| Crystal | Symmetry | Case | Theory | Remark | Result |
|---|---|---|---|---|---|
| RhTe2/single-layer GeSe contact | - | - | ML-r2SCAN+rVV10 with HSE06 band edges | this method failed a lab check | n-type barrier height 1.54 eV |
| amorphous gallium-tin-tellurium (37 at.% Ga, 5 at.% Sn and 58 at.% Te) | - | - | ML-r2SCAN+rVV10 | a learned potential made the glass | Young's modulus 30.2 GPa |
| a-Zr-P-Sn-O (cation ratio Zr:P:Sn = 49:29:22) | - | - | ML-r2SCAN+rVV10 | a learned potential made the glass | Young's modulus 95 GPa |
| ZrSe2IBr | P-1 | - | ML-HSE06 | - | estimated band gap 1.91 eV |
| monoclinic LiAuO2 | P21/c, monoclinic | oxygen vacancy | ML-DD-RSH-CAM | further charges may be stable | (-1/0) level relative to the valence band maximum 3.10 eV |
| orthorhombic C3H10Mn2N2Se2 | Cmc21, orthorhombic | - | ML-r2SCAN+rVV10 | - | formation energy -0.32 eV atom⁻¹ |
| monoclinic Y2V | C2/m, monoclinic | - | ML-r²SCAN | - | bulk modulus K 46.1 GPa |
| amorphous GaTaO4 on SiGe | - | - | ML-r2SCAN with hybrid band edges | a learned potential made the glass; this method failed a lab check | electron injection barrier 1.12 eV |